a-S-Sb-Si (24 at.% Sb and 5 at.% Si, balance S)
functional: ML-r2SCAN+D3
remark: a learned potential made the glass
estimated energy gap excluding band tails: 1.64 eV

a-As-Se-Sb-Si-Ge (24 at.% Se, 23 at.% Sb, 15 at.% Si and 11 at.% Ge, balance As)
functional: ML-r2SCAN+D3
remark: a learned potential made the glass
estimated energy gap excluding band tails: 1.27 eV

a-Se-Te-Sb (34 at.% Te and 17 at.% Sb, balance Se)
functional: ML-r2SCAN+D3
remark: a learned potential made the glass
estimated energy gap excluding band tails: 1.02 eV

amorphous Sb84Sc16 oxynitride with 18% N
functional: ML-r2SCAN
remark: a learned potential made the glass
estimated band gap (tail states included): 2.27 eV